Estimates for ideal, clean interfaces

| Formula | Method | Remark | Work of separation [J/m²] |
|---|---|---|---|
| Fd-3m LiZn(110) on P6/mmm NbB2(10-11) | surrogate r²SCAN+rVV10 | - | 2.36 |
| body-centered tetragonal indium(001) grown on trigonal silicon ditelluride (01-11) | surrogate r²SCAN+rVV10 | - | 0.68 |
| antimony(0001)/magnesium fluoride (110) stack | surrogate r²SCAN+rVV10 | this method failed a lab check: a work of adhesion's change between two substrates | 0.25 |
| tetragonal cobalt distannide (110) grown on trigonal BaMg2As2(10-11) | surrogate r²SCAN+rVV10 | this method failed a lab check: work of separation | 0.92 |
| CsCl-type TmTl(110) grown on pyrite-type palladium diarsenide (110) | surrogate r²SCAN+rVV10 | - | 2.2 |
| rock-salt mercury polonide (110) grown on half-Heusler YNiSb(110) | surrogate r²SCAN+rVV10 | this method failed a lab check: work of separation | 2.03 |
| Fd-3m PrMg2(111) on Cmcm TaB(010) | surrogate r²SCAN+rVV10 | - | 3.43 |
| calcium(111)/zirconium silicate (101) stack | surrogate r²SCAN+rVV10 | this method failed a lab check: a work of adhesion's change between two substrates | 1.66 |
| cubic lanthanum tristannide (110) grown on tetragonal Nb4O5(100) | surrogate r²SCAN+rVV10 | - | 3.02 |
| trigonal dititanium oxide (0001) grown on hexagonal cobalt(0001) | surrogate r²SCAN+rVV10 | - | 5.46 |
| cubic SrPd2(110) grown on silicon carbide (110) (F-43m) | surrogate r²SCAN+rVV10 | this method failed a lab check: work of separation | 2.85 |
| α-Ti3AlC2(0001) grown on PbFCl-type barium hydride bromide (001) | surrogate r²SCAN+rVV10 | this method failed a lab check: work of separation | 0.8 |
| tantalum(110)/titanium carbide (110) stack | surrogate r²SCAN+rVV10 | this method has passed no lab check, and failed one on pairs that react | 5.25 |
| antiperovskite Ti3AlN(110) grown on cubic lithium selenide (110) | surrogate r²SCAN+rVV10 | this method failed a lab check: work of separation | 1.76 |
| body-centered tetragonal indium(101) grown on hexagonal tungsten carbide (10-11) | surrogate r²SCAN+rVV10 | - | 2.48 |
| cubic scandium trialuminide (111) grown on monoclinic zinc tungstate (110) | surrogate r²SCAN+rVV10 | this method failed a lab check: work of separation | 1.84 |
| body-centered tetragonal indium(110) grown on trigonal tin disulfide (0001) | surrogate r²SCAN+rVV10 | this method failed a lab check: work of separation | 0.43 |
| P4/mmm FePt(101) on Pnma Sr2Si(100) | surrogate r²SCAN+rVV10 | this method failed a lab check: work of separation | 1.29 |
| L12 NbIr3(110) grown on monoclinic zirconium triselenide (101) | surrogate r²SCAN+rVV10 | this method failed a lab check: work of separation | 2.6 |
| cubic TbNiSb(110) grown on hexagonal boron nitride (0001) | surrogate r²SCAN+rVV10 | - | 0.41 |
| hexagonal tantalum diboride (10-11) grown on hexagonal SrAgP(0001) | surrogate r²SCAN+rVV10 | this method failed a lab check: work of separation | 1.53 |
| Pa-3 PdSb2(111) on Fm-3m Na2Te(111) | surrogate r²SCAN+rVV10 | this method failed a lab check: work of separation | 0.87 |
| marcasite-type osmium diantimonide (101) grown on orthorhombic potassium peroxide (010) | surrogate r²SCAN+rVV10 | - | 0.87 |
| L10 NbIr(101) grown on rhombohedral La4Ti3O12(0001) | surrogate r²SCAN+rVV10 | this method failed a lab check: work of separation | 2.15 |